Estimated by a model fitted to DFT

Within surrogate r²SCAN+rVV10, a film of AlNbO4(110) [C2/m] on Au2O3(010) [Fdd2] is found to have a work of interfacial separation of 1.23 J/m2.

a film of RhTe(10-10) [P6_3/mmc] on Pt3Si(10-1) [C2/m] was studied in surrogate r²SCAN+rVV10, where its work of interfacial separation equals 1.85 J/m2.

Within surrogate r²SCAN+rVV10, a film of Pb(111) [Fm-3m] on Cu(100) [Fm-3m] is found to have a work of interfacial separation of 1.98 J/m2.

Within surrogate r²SCAN+rVV10, a film of GaP(111)A [F-43m] on MgBr2(0001) [P-3m1] is found to have a work of interfacial separation of 0.27 J/m2.

Within surrogate r²SCAN+rVV10, a film of Ta2N(0001) [P-31m] on Ti6O(0001) [P-31c] is found to have a work of interfacial separation of 7.23 J/m2.

Within surrogate r²SCAN+rVV10, La(001) on VB(101) (CrB structure) (remark: this method has passed no lab check, and failed one on pairs that react) is found to have a work of separation (WoS) of 2.8 J/m2.

a film of LuIr2(110) [Fd-3m] on ZrS(001) [P4/nmm] was studied in surrogate r²SCAN+rVV10, where its work of interfacial separation equals 2.56 J/m2.

a film of FeCo(110) [Pm-3m] on W5Si3(110) [I4/mcm] was studied in surrogate r²SCAN+rVV10, where its work of interfacial separation equals 4.51 J/m2.